Estimated by a model fitted to DFT

hexagonal SrPd5(11-21) deposited on CaCu5-type ThIr5(11-21)
functional: estimated r2SCAN+rVV10
work of separation: 4.24 J m-2

face-centered cubic Pt(111) deposited on rhombohedral Ni3Se2(01-12)
functional: estimated r2SCAN+rVV10
work of separation: 2.07 J m-2

tetragonal ScPO4(110) deposited on rhombohedral MgTiO3(01-12)
functional: estimated r2SCAN+rVV10
work of separation: 0.91 J m-2

Bi(0001) on Ca-ended CaSnO3(010) (orthorhombic perovskite structure)
functional: estimated r2SCAN+rVV10
remark: this method failed a lab check: a work of adhesion's change between two substrates
work of separation: 0.36 J m-2

cubic Fe(100) deposited on C-type Lu2O3(100)
functional: estimated r2SCAN+rVV10
remark: this method failed a lab check: work of separation
work of separation: 1.09 J m-2

full-Heusler Co2FeAl(110) deposited on cubic InP(110)
functional: estimated r2SCAN+rVV10
remark: this method failed a lab check: work of separation
work of separation: 2.46 J m-2

cubic LaS(100) deposited on orthorhombic Ru4Si3(001)
functional: estimated r2SCAN+rVV10
work of separation: 2.45 J m-2

hexagonal Ta2AlC(0001) deposited on tetragonal SrGa4(112)
functional: estimated r2SCAN+rVV10
work of separation: 3.24 J m-2